Q: What does ML-r²SCAN give for La8CoAu2 (space group C2/m)?
A: The volume scaling exponent of the magnetic moment is 3.83.

Task: estimate the ML-r²SCAN result for VCr3In4 (space group I4/mmm).
Answer: volume scaling exponent of the magnetic moment 0.68

Task: estimate the ML-r²SCAN result for Gd2Al (space group Pnma).
Answer: volume scaling exponent of the magnetic moment 0.08

Task: estimate the ML-r²SCAN result for CrPd3 (space group Pm-3m).
Answer: volume scaling exponent of the magnetic moment 0.59

Task: estimate the ML-r²SCAN result for NbMnAl (space group I4mm).
Answer: volume scaling exponent of the magnetic moment 1.93

Q: What does ML-r²SCAN give for NbNiRhGa (space group F-43m)?
A: The volume scaling exponent of the magnetic moment is 2.66.

Task: estimate the ML-r²SCAN result for Mg6Mn2Nb6Ga3Ni (space group Immm).
Answer: volume scaling exponent of the magnetic moment 1.30

Task: estimate the ML-r²SCAN result for Fe2TaGe2 (space group Immm).
Answer: volume scaling exponent of the magnetic moment 1.55

Task: estimate the ML-r²SCAN result for Ga2Co3Ni (space group R-3m).
Answer: volume scaling exponent of the magnetic moment 1.01

Task: estimate the ML-r²SCAN+U result for CrSe2O6 (space group P4cc).
Answer: volume scaling exponent of the magnetic moment 0.12

Q: What does ML-r²SCAN+U give for Na2Co(PbO3)2 (space group C2/m)?
A: The volume scaling exponent of the magnetic moment is -0.02.

Q: What does ML-r²SCAN give for SrMnSi (space group P4mm)?
A: The volume scaling exponent of the magnetic moment is 0.33.

Task: estimate the ML-r²SCAN+U result for Sr2V3HP6O22 (space group P-1).
Answer: volume scaling exponent of the magnetic moment 0.05

Task: estimate the ML-r²SCAN result for Ta3Co2Ni4 (space group I4/mmm).
Answer: volume scaling exponent of the magnetic moment 2.01

Q: What does ML-r²SCAN give for ScFe2NiB4 (space group I4/mmm)?
A: The volume scaling exponent of the magnetic moment is 1.68.

Task: estimate the ML-r²SCAN+U+rVV10 result for Ta2VCrO8 (space group Cmce).
Answer: volume scaling exponent of the magnetic moment 0.27